ML-DFT-r2SCAN gives Mg2O(SO4) [#12] a longitudinal speed of sound of 6.27 km s⁻¹.